{"formula": "MoSi2", "sg": "R-3m, #166", "case": "neutral vacancy on the molybdenum sublattice, Mo-rich", "xc": "ML-r²SCAN", "formation energy [eV]": 3.51}
{"formula": "Ba10Sr2Pd4Au3", "sg": "Pmm2, #25", "case": "neutral vacancy on the strontium sublattice, Sr-rich", "xc": "ML-r²SCAN", "formation energy [eV]": 1.24}
{"formula": "BaNd2Se4", "sg": "P-1", "case": "neutral Se vacancy, Se-rich", "xc": "ML-r2SCAN+rVV10", "formation energy [eV]": 4.31}
{"formula": "Mg29Mn8Sc2O40", "sg": "Pmm2", "case": "neutral O vacancy, O-rich", "xc": "ML-r²SCAN", "formation energy [eV]": 5.98}
{"formula": "Cs3AsS3", "sg": "Cmme, #67", "case": "neutral vacancy on the sulfur sublattice, S-rich", "xc": "ML-r²SCAN", "formation energy [eV]": 2.02}
{"formula": "NbAsO5", "sg": "Pnma, #62", "case": "neutral vacancy on the oxygen sublattice, O-rich", "xc": "ML-r²SCAN", "formation energy [eV]": 2.08}
{"formula": "Cd2SnO4", "sg": "I4/mmm", "case": "neutral Cd vacancy, Cd-rich", "xc": "ML-r²SCAN", "formation energy [eV]": 5.30}
{"formula": "As2Mo2O11", "sg": "Pmn21, #31", "case": "neutral vacancy on the oxygen sublattice, O-rich", "xc": "ML-r²SCAN", "formation energy [eV]": 1.73}